crystal	functional	remark	formation energy per atom [eV/atom]
amorphous As₂₈Sb₂₈Si₄₄	ML-r2SCAN+rVV10	a learned potential made the glass	0.1
amorphous C₆₅Ca₃₅ (2.563 g/cc)	ML-r2SCAN+rVV10	a learned potential made the glass	-0.1
amorphous In57Li33Ge10 oxide	ML-r2SCAN+rVV10	a learned potential made the glass	-1.9
amorphous B₀.₅₈Si₀.₂₅H₀.₀₉C₀.₀₈ (2.080 g/cc)	ML-r2SCAN+rVV10	a learned potential made the glass	0.3
amorphous Si₀.₅₂Al₀.₃₉Y₀.₀₉OxNy (N/(N+O) = 0.3)	ML-r2SCAN+rVV10	a learned potential made the glass	-2.5
amorphous As₂₆Ga₆₃Se₁₁	ML-r2SCAN+rVV10	a learned potential made the glass	-0.1
amorphous B₅₇N₄₃ (2.757 g/cc)	ML-r2SCAN+rVV10	a learned potential made the glass	-0.7
amorphous Al₀.₇₇Sc₀.₁₄Zr₀.₀₉O₁.₅₄₅	ML-r2SCAN+rVV10	a learned potential made the glass	-3.3
amorphous Al₀.₄₅Si₀.₃₈Y₀.₁₂B₀.₀₅OxNy (N/(N+O) = 0.14)	ML-r2SCAN+rVV10	a learned potential made the glass	-2.9
amorphous B₄₉Fe₅Si₄₆	ML-r2SCAN	a learned potential made the glass	0.2
amorphous Si₀.₄₇C₀.₄₅H₀.₀₈ (2.014 g/cc)	ML-r2SCAN+rVV10	a learned potential made the glass	0.3
amorphous As35Sn5Se38Te22	ML-r2SCAN+rVV10	a learned potential made the glass	0.0